Neural-network predictions for real and hypothetical materials (not first-principles results):

When Fm-3m ThO2(111)/R-3m KDyS2(10-11) is calculated with ML-r2SCAN+rVV10 (remark: this method failed a lab check), the W_sep is 0.6 J/m2.
When Pnma Ca2GeO4(010)/P4/nmm LaOBr(001) is calculated with ML-r2SCAN+rVV10 (remark: this method failed a lab check), the W_sep is 0.4 J/m2.
When Fm-3m Au(111) on P4/nmm AgLaOS(102) is calculated with ML-r2SCAN+rVV10 (remark: this method failed a lab check), the W_sep is 1.2 J/m2.
We ran ML-r2SCAN+rVV10 on P2_13 PtAl(111)/Im-3m W(100), lattice match 3 (remark: this method failed a lab check) and found that its W_sep is 4.9 J/m2.
When Pm-3m FeNi3(110)/Im-3m W(110) is calculated with ML-r2SCAN+rVV10 (remark: this method failed a lab check), the W_sep is 5.0 J/m2.
We ran ML-r2SCAN+rVV10 on Fm-3m ThO2(110) on F-43m YPtSb(110), fit 3 (remark: this method failed a lab check) and found that its W_sep is 1.3 J/m2.
We ran ML-r2SCAN+rVV10 on P63/mmc Ho(0001) on P42/nmc HfO2(001) (remark: this method failed a lab check) and found that its W_sep is 2.6 J/m2.
We ran ML-r2SCAN+rVV10 on P6_3/mcm Zr5Al3C(10-11)/Pmc2_1 AlGaN2(010) [wurtzite (10-10)] (remark: this method failed a lab check) and found that its W_sep is 2.9 J/m2.
When Pn-3m SiC2N4(110)/P-1 Nb2Se9(001) is calculated with ML-r2SCAN+rVV10 (remark: this method failed a lab check), the W_sep is 0.3 J/m2.
We ran ML-r2SCAN+rVV10 on I4/mmm Bi2O2Se(101)/R-3m RbNdS2(10-11) (remark: this method failed a lab check) and found that its W_sep is 0.6 J/m2.
When Amm2 BaTiO3(010)/Fm-3m TaN(100) is calculated with ML-r2SCAN+rVV10 (remark: this method failed a lab check), the W_sep is 1.8 J/m2.
When I-42d CuAlTe2(001) on F-43m GaN(100) is calculated with ML-r2SCAN+rVV10 (remark: this method failed a lab check), the W_sep is 3.2 J/m2.
We ran ML-r2SCAN+rVV10 on Fd-3m ZrMo2(100) on Fd-3m Si(100) (remark: this method failed a lab check) and found that its W_sep is 4.3 J/m2.
When P4/mbm Mo3B2(201)/C2/c Ta2O5(100) is calculated with ML-r2SCAN+rVV10 (remark: this method failed a lab check), the W_sep is 1.6 J/m2.
We ran ML-r2SCAN+rVV10 on R3m GeTe(11-20)/P4/mbm Nb3Si2(100) (remark: this method failed a lab check) and found that its W_sep is 2.6 J/m2.
When F-43m ZnS(100)/P6_3/mcm Zr5Al3C(10-10) is calculated with ML-r2SCAN+rVV10 (remark: this method failed a lab check), the W_sep is 2.4 J/m2.
When P42/nmc ZrO2(101) on P63/mmc Hf2S(10-12) is calculated with ML-r2SCAN+rVV10 (remark: this method failed a lab check), the W_sep is 2.7 J/m2.
When F-43m CdS(110)/P-3m1 Nd2O3(0001) is calculated with ML-r2SCAN+rVV10 (remark: this method failed a lab check), the W_sep is 0.7 J/m2.
When Fm-3m Xe(100)/F-43m AlSb(100) is calculated with ML-r2SCAN+rVV10 (remark: this method failed a lab check), the W_sep is 0.1 J/m2.
We ran ML-r2SCAN+rVV10 on Fm-3m ZrC(100)/Pnma CuSbS2(001) (remark: this method failed a lab check) and found that its W_sep is 1.0 J/m2.
We ran ML-r2SCAN+rVV10 on Fd-3m ScNi2(100) on P4mm PbTiO3(100) (remark: this method failed a lab check) and found that its W_sep is 2.9 J/m2.
When Fd-3m LaRu2(110) on P63/mmc SrAgP(10-14), fit 2 is calculated with ML-r2SCAN+rVV10 (remark: this method failed a lab check), the W_sep is 2.2 J/m2.
We ran ML-r2SCAN+rVV10 on R-3m HgIn(11-20)/P4/nmm NdSF(001) (remark: this method failed a lab check) and found that its W_sep is 0.5 J/m2.
We ran ML-r2SCAN+rVV10 on P63/mmc C(0001) on I4/mcm Co2B(101) (remark: this method failed a lab check) and found that its W_sep is 0.7 J/m2.
When Pnma LaRhO3(110) on Cmcm ZrSi2(010) is calculated with ML-r2SCAN+rVV10 (remark: this method failed a lab check), the W_sep is 3.8 J/m2.
When P6_3/m Nb3Se4(10-10)/I-42d CdGeAs2(100) is calculated with ML-r2SCAN+rVV10 (remark: this method failed a lab check), the W_sep is 1.0 J/m2.
When Pnma GdScO3(100)/P2_1/c LaTaO4(001), lattice match 2 is calculated with ML-r2SCAN+rVV10 (remark: this method failed a lab check), the W_sep is 1.7 J/m2.
We ran ML-r2SCAN+rVV10 on Fd-3m Lu2Ti2O7(110) on Pca21 ZrO2(110) (remark: this method failed a lab check) and found that its W_sep is 2.1 J/m2.
When P4/mmm TiAl(110)/Fd-3m Ge(111), lattice match 2 is calculated with ML-r2SCAN+rVV10 (remark: this method failed a lab check), the W_sep is 2.3 J/m2.
We ran ML-r2SCAN+rVV10 on F-43m ZnSe(110)/I-42d CuInS2(101) (remark: this method failed a lab check) and found that its W_sep is 0.6 J/m2.
When Ia-3 Lu2O3(110) on P-4m2 CdZnTe2(112) [zincblende (110)] is calculated with ML-r2SCAN+rVV10 (remark: this method failed a lab check), the W_sep is 0.5 J/m2.
When Pnma NiSi(001)/R-3m AgScO2(0001) is calculated with ML-r2SCAN+rVV10 (remark: this method failed a lab check), the W_sep is 2.3 J/m2.